1. Ba3In2P4 in Pnnm, No. 58: ML-r2SCAN+rVV10 transverse contraction ratio 0.253